- HgMgS (Hg fraction 0.25)/InAlAs (In fraction 0.125) heterostructure, coherently strained to (110)-oriented In0.625Ga0.375As0.4375P0.5625: ML-HSE06 + spin-orbit coupling predicted band gap Eg of In0.125Al0.875As 1.9 eV
- AlGaAs (Al fraction 0.3125)/Al0.875Ga0.125As0.5625P0.4375 heterostructure, coherently strained to (001)-oriented GaAs: ML-HSE06 + spin-orbit coupling predicted band gap Eg of Al0.875Ga0.125As0.5625P0.4375 1.9 eV
- In0.5625Ga0.4375As/In0.8125Al0.1875P on GaAs(001): ML-HSE06 + spin-orbit coupling predicted band gap Eg of In0.8125Al0.1875P 1.9 eV
- In0.1875Ga0.8125As0.25Sb0.75/Al0.375Ga0.625Sb on InAs(001): ML-HSE06 + spin-orbit coupling predicted band gap Eg of Al0.375Ga0.625Sb 1.1 eV
- AlAs0.8125Sb0.1875/Al0.9375Ga0.0625As0.5625P0.4375 on GaAs(001): ML-HSE06 + spin-orbit coupling predicted band gap Eg of Al0.9375Ga0.0625As0.5625P0.4375 1.9 eV
- InAs/In0.5625Al0.4375As0.5625Sb0.4375 heterostructure, coherently strained to (001)-oriented InP: ML-HSE06 + spin-orbit coupling predicted band gap Eg of In0.5625Al0.4375As0.5625Sb0.4375 0.9 eV
- GaSb/InAlAs (In fraction 0.1875) heterostructure, coherently strained to (001)-oriented InP: ML-HSE06 + spin-orbit coupling predicted band gap Eg of In0.1875Al0.8125As 1.7 eV
- In0.75Al0.25As0.375Sb0.625/In0.6875Al0.3125As0.1875Sb0.8125 heterostructure, coherently strained to (001)-oriented InSb: ML-HSE06 + spin-orbit coupling predicted band gap Eg of In0.6875Al0.3125As0.1875Sb0.8125 0.28 eV
- ZnCdTe (Zn fraction 0.0625)/InAlSb (In fraction 0.3125) heterostructure, coherently strained to (001)-oriented InAs: ML-HSE06 + spin-orbit coupling predicted band gap Eg of In0.3125Al0.6875Sb 1.2 eV
- SiGe (Ge fraction 0.75)/ZnSe heterostructure, coherently strained to (110)-oriented Ge: ML-HSE06 + spin-orbit coupling predicted band gap Eg of ZnSe 2.3 eV
- InGaP (In fraction 0.3125)/In0.75Al0.1875Ga0.0625As heterostructure, coherently strained to (001)-oriented GaAs: ML-HSE06 + spin-orbit coupling predicted band gap Eg of In0.75Al0.1875Ga0.0625As 0.8 eV
- Zn0.1875Cd0.8125S0.0625Se0.9375/AlAsSb (Sb fraction 0.4375) heterostructure, coherently strained to (001)-oriented GaSb: ML-HSE06 + spin-orbit coupling predicted band gap Eg of AlAs0.5625Sb0.4375 1.3 eV
- In0.25Ga0.75As0.1875Sb0.8125/ZnCdSe (Zn fraction 0.25) heterostructure, coherently strained to (001)-oriented ZnTe: ML-HSE06 + spin-orbit coupling predicted band gap Eg of Zn0.25Cd0.75Se 1.5 eV
- InAs0.625P0.375/In0.625Ga0.375As0.0625P0.9375 on InP(001): ML-HSE06 + spin-orbit coupling predicted band gap Eg of In0.625Ga0.375As0.0625P0.9375 1.3 eV
- SiGe (Ge fraction 0.03125)/SiGe (Ge fraction 0.34375) heterostructure, coherently strained to (110)-oriented In0.25Ga0.75As: ML-HSE06 + spin-orbit coupling predicted band gap Eg of Si0.65625Ge0.34375 0.6 eV
- SiGe (Ge fraction 0.96875)/SiGe (Ge fraction 0.4375) heterostructure, coherently strained to (110)-oriented Ge: ML-HSE06 + spin-orbit coupling predicted band gap Eg of Si0.5625Ge0.4375 0.9 eV
- In0.375Al0.625As0.75P0.25/InAlP (In fraction 0.25) heterostructure, coherently strained to (001)-oriented GaAs: ML-HSE06 + spin-orbit coupling predicted band gap Eg of In0.25Al0.75P 2.0 eV
- In0.75Al0.1875Ga0.0625As/InPSb (Sb fraction 0.125) heterostructure, coherently strained to (110)-oriented InSb: ML-HSE06 + spin-orbit coupling predicted band gap Eg of InP0.875Sb0.125 0.15 eV
- HgCdS (Hg fraction 0.3125)/InP heterostructure, coherently strained to (001)-oriented Zn0.6875Cd0.3125Se: ML-HSE06 + spin-orbit coupling predicted band gap Eg of InP 1.4 eV
- AlGaN (Al fraction 0.0625)/InGaN (In fraction 0.25) heterostructure, coherently strained to (0001)-oriented GaN: ML-HSE06 + spin-orbit coupling predicted band gap Eg of In0.25Ga0.75N 2.3 eV
- InGaAs (In fraction 0.3125)/GaAsSb (Sb fraction 0.25) heterostructure, coherently strained to (001)-oriented Ge: ML-HSE06 + spin-orbit coupling predicted band gap Eg of GaAs0.75Sb0.25 0.9 eV
- In0.75Ga0.25As0.625P0.375/GaAs0.6875Sb0.3125 on InAs0.9375P0.0625(110): ML-HSE06 + spin-orbit coupling predicted band gap Eg of GaAs0.6875Sb0.3125 0.24 eV
- In0.5Al0.5As0.8125Sb0.1875/In0.5625Al0.4375As0.4375P0.5625 on InP(110): ML-HSE06 + spin-orbit coupling predicted band gap Eg of In0.5625Al0.4375As0.4375P0.5625 1.6 eV
- In0.5Al0.25Ga0.25As/GaSb heterostructure, coherently strained to (001)-oriented InP: ML-HSE06 + spin-orbit coupling predicted band gap Eg of GaSb 0.7 eV